Approximate values from a learned model.

ML-r2SCAN+rVV10 with HSE06 band edges run on cubic ZrO2(111) on top of Mg2Ge(110) finished: Ev(ZrO2) - Ev(Mg2Ge) = -4.1 eV